| crystal | symmetry | case | theory | remark | result |
|---|---|---|---|---|---|
| KNi(TeO4)2 | P-1 | - | ML-r²SCAN+U | - | me* 6.4 m0 |
| aluminum phosphate | #80 | (101) surface plane | ML-r2SCAN | - | E_vac − E_VBM 7.77 eV |
| KNaScInO4 | #160 | (01-15) surface plane | ML-r2SCAN | - | surface energy per unit area 0.89 J/m2 |
| Pd9Cu2Zn | #123 | - | ML-r2SCAN | - | bulk modulus K 179 GPa |
| Zr5Ge3/diamond(111) interface | - | - | ML-r2SCAN | - | interfacial energy per unit area (γ_int) 3.18 J/m2 |
| WIr/InAlP2(110) interface | - | - | ML-r²SCAN with HSE06 band edges | this method failed a lab check | barrier height ΦBn 0.99 eV |
| TiTe2S4 | #62 | - | ML-r2SCAN | - | valence-band hole effective mass 0.80 m0 |
| ZnMoSi4 | F222 | - | ML-PBEsol | - | room-temperature resistivity 41.3 μΩ·cm |
| film of P-3m1 HfS2(0001) on F-43m AlAs(110) | - | - | ML-r²SCAN+rVV10 | this method failed a lab check | work of separation 0.21 J/m2 |
| La3Ga18Sb3Rh3O22 | #156 | - | ML-r2SCAN | - | E_form -1.90 eV per atom |
| amorphous Ga45Ta36Zr19 oxide | - | - | ML-r2SCAN | a learned potential made the glass | zero-frequency dielectric constant 15.4 |
| TiAuSi | Cmcm | (130) surface | ML-r2SCAN | - | electron work function 4.54 eV |